Estimated by a model fitted to DFT

* P-62m TaN(11-20) on Cmcm NiB(110): surrogate r²SCAN+rVV10 interfacial work of separation 2.37 J/m²
* tetragonal TiAl$_{3}$ (001) with a tetragonal Hf$_{2}$Ge (211) overlayer: surrogate r²SCAN+rVV10 interfacial work of separation 3.33 J/m²
* tetragonal Co$_{2}$B (101) with an orthorhombic ZrTe$_{5}$ (010) overlayer: surrogate r²SCAN+rVV10 interfacial work of separation 1.11 J/m²
* Fm-3m Pb(100) on Imm2 Cu2GeTe3(010): surrogate r²SCAN+rVV10 interfacial work of separation 0.5 J/m²